Throughout this document, values are a machine-learned model's estimates of what the named functional would produce, not calculations or measurements. Some random noise has been added.

In this work, the Eb (neutral pair from neutral constituents, positive = bound) for a Ga–Br defect pair (Ga_Si–Br_Ge) in zinc blende Si0.5Ge0.5 (ordered alloy) at the ML-predicted HSE level is about 2.05 eV.
Turning to a vacancy whose nearest neighbours include three Bi and one S in diamond-cubic Ge, the ML-predicted HSE overall cluster binding energy (all species neutral, positive when more stable than the fully separated parts) amounts to 6.62 eV.
For a system consisting of Cl on Ge's site next to Cr on Ge's site in diamond-cubic Ge (Fd-3m), the ML-predicted HSE binding energy of the complex (neutral defects, positive means attraction) is 1.6 eV.
This section concerns the (H(Ge) + Zn(i)) complex in zincblende SiGe (#216, ordered alloy), whose binding energy (positive if they attract) (between neutral defects) in ML-predicted HSE is about 3.91 eV.
In the ML-predicted HSE description of the (S(Si)–Al(i)) defect complex in diamond cubic Si, the binding energy for neutral pair from neutral constituents (positive if bound) is 1.97 eV.
If ML-predicted HSE is used for H replacing Ge adjacent to Hf in an interstitial position in zinc-blende GeSi (modeled as an ordered alloy), the resulting association energy (neutral pair from neutral constituents, energy cost of separating the pair) is 2.8 eV.
The ML-predicted HSE result for the association energy (energy released on pairing) for neutral pair from neutral constituents of Re on Si's site next to interstitial Au in diamond cubic Si (Fd-3m) is about 1.30 eV.
With the ML-predicted HSE functional, the pair binding energy for neutral pair from neutral constituents (energy released on pairing) for the Vac_Si-Pd_Si associate in zinc-blende SiGe (F-43m, an ordered alloy) works out to about 2.29 eV.
The value we adopt for the ML-predicted HSE complex binding energy (neutral defects, isolated defects minus complex) of the complex formed by interstitial titanium and a substitutional phosphorus dopant in diamond-cubic Ge (Fd-3m) is 0.8 eV.
For a defect pair of a Ge vacancy and vanadium substituting for Ge in zinc-blende SiGe (F-43m, ordered alloy), the binding energy (positive if they attract) (between neutral defects) expected from ML-predicted HSE is 2.5 eV.
Property: pair binding energy (neutral defects, energy cost of separating the pair); system: the Al interstitial next to a substitutional Ti impurity (Al_i–Ti_Ge) in Ge (germanium); ML-predicted HSE value: 1.1 eV.
Next is a Sr-vacancy complex in Ge, where ML-predicted HSE puts the E<sub>bind</sub> (positive if bound) for neutral defects at about 2.7 eV.
What does ML-predicted HSE give for the incremental interstitial binding energy of a monovacancy with three Al substituted in its first shell in diamond cubic elemental silicon with chromium at an interstitial site attached (remark: all defects neutral)? 2.20 eV.
[ML-predicted HSE] The pair binding energy (positive means attraction) for neutral defects for the complex formed by substitutional boron and substitutional bromine in diamond-cubic germanium (No. 227) is 1.40 eV.
In this work, the binding energy (positive if they attract) (between neutral defects) for a defect pair of substitutional Sn and an interstitial vanadium atom in diamond cubic Si (#227) at the ML-predicted HSE level is 0.45 eV.
The predicted E_bind (positive if bound) for neutral pair from neutral constituents for a sodium–calcium defect pair (Naᵢ–Ca_Ge) in diamond-cubic germanium, using ML-predicted HSE, is 1.69 eV.
Using ML-predicted HSE, we find that the full dissociation energy (cost of separating the cluster into a vacancy and individual dopants, all neutral) for a complex of one vacancy and one Bi and two Sn on adjoining lattice sites in Ge is 2.7 eV.
ML-predicted HSE complex binding energy for neutral pair from neutral constituents (energy released on pairing) for a pair made of a substitutional vanadium impurity and an interstitial Ti atom in Si: 2.0 eV.
